Machine-learning estimates, not calculations

ML-estimated r²SCAN+rVV10 run on GaAs(110) covered by Ac(111) (remark: this method failed a lab check: work of separation) finished: W_sep = 1.74 J m-2
ML-estimated r²SCAN+rVV10 run on Rh(111) on B-terminated MgB2(10−14) (remark: this method has passed no lab check, and failed one on pairs that react) finished: W_sep = 3.96 J m-2
ML-estimated r²SCAN+rVV10 run on PdCoO2(01-12) covered by RhSi(100) finished: W_sep = 2.01 J m-2
ML-estimated r²SCAN+rVV10 run on Au(110) covered by TaNi3(001) finished: W_sep = 3.54 J m-2
ML-estimated r²SCAN+rVV10 run on Zn(0001) on TaN-terminated Ta2N(11−21) (remark: this method has passed no lab check, and failed one on pairs that react) finished: W_sep = 2.56 J m-2
ML-estimated r²SCAN+rVV10 run on Pnma Co2Si(001) on P-3m1 SnS2(0001) (remark: this method failed a lab check: work of separation) finished: W_sep = 1.59 J m-2
ML-estimated r²SCAN+rVV10 run on Pnma Pd3B(110) on P63/mmc Ru(10-11) finished: W_sep = 4.26 J m-2
ML-estimated r²SCAN+rVV10 run on Y2Ti2O7(100) covered by Li(100) (remark: this method failed a lab check: work of separation) finished: W_sep = 1.66 J m-2